Surrogate-model predictions

ZnPtF$_6$(01$\bar{1}$2) (R$\bar{3}$)/SiO$_2$(01$\bar{1}$1) (P3$_2$21) stack by ML-estimated r2SCAN+rVV10 → interface separation energy 1.2 J m-2
I4/mmm Sr2TiO4(001) on P4/nmm LaCuOSe(102) by ML-estimated r2SCAN+rVV10 → interface separation energy 1 J m-2
I41md NbAs(101) on I41md NbP(103) by ML-estimated r2SCAN+rVV10 → interface separation energy 2.2 J m-2
MoSi$_2$(101) (I4/mmm)/Pt$_3$Si(11$\bar{1}$) (C2/m) stack by ML-estimated r2SCAN+rVV10 → interface separation energy 3.8 J m-2
PtIn$_2$(110) (Fm$\bar{3}$m)/Nd$_2$O$_2$Te(103) (I4/mmm) stack by ML-estimated r2SCAN+rVV10 (remark: this method failed a lab check: work of separation) → interface separation energy 0.8 J m-2
W(110) on CaSnO3(001) (orthorhombic perovskite structure) by ML-estimated r2SCAN+rVV10 (remark: this method failed a lab check: a work of adhesion's change between two substrates) → work of interfacial separation per unit area 3.2 J m-2
PdTe(10$\bar{1}$0) (P6$_3$/mmc)/ScRh$_3$(100) (Pm$\bar{3}$m) stack by ML-estimated r2SCAN+rVV10 → interface separation energy 2.5 J m-2
Zr$_2$InN(10$\bar{1}$0) (P6$_3$/mmc)/Th$_3$N$_4$(0001) (R$\bar{3}$m) stack by ML-estimated r2SCAN+rVV10 (remark: this method failed a lab check: work of separation) → interface separation energy 1.5 J m-2
LaCu$_2$(0001) (P6/mmm)/Os(10$\bar{1}$0) (P6$_3$/mmc) stack by ML-estimated r2SCAN+rVV10 → interface separation energy 3.9 J m-2
In(101) (I4/mmm)/RuGe(100) (P2$_1$3) stack by ML-estimated r2SCAN+rVV10 (remark: this method failed a lab check: work of separation) → interface separation energy 2.1 J m-2
I-43d Bi4Si3O12(110) on Fm-3m K2S(110) by ML-estimated r2SCAN+rVV10 → interface separation energy 0.9 J m-2
YF$_3$(101) (Pnma)/NaYS$_2$(0001) (R$\bar{3}$m) stack by ML-estimated r2SCAN+rVV10 → interface separation energy 0.5 J m-2
Nb$_3$Te(111) (Pm$\bar{3}$n)/Bi$_2$Se$_3$(0001) (R$\bar{3}$m) stack by ML-estimated r2SCAN+rVV10 (remark: this method failed a lab check: work of separation) → interface separation energy 2.4 J m-2
Pt$_2$Ge$_3$(100) (Pnma)/CoAl(111) (Pm$\bar{3}$m) stack by ML-estimated r2SCAN+rVV10 → interface separation energy 4.2 J m-2
CsPbBr$_3$(010) (Pnma)/AlInP$_2$(112) (P$\bar{4}$m2) [zincblende (110)] stack by ML-estimated r2SCAN+rVV10 → interface separation energy 0.6 J m-2
V$_2$AlC(0001) (P6$_3$/mmc)/Bi$_2$Te$_2$S(0001) (R$\bar{3}$m) stack by ML-estimated r2SCAN+rVV10 (remark: this method failed a lab check: work of separation) → interface separation energy 1.7 J m-2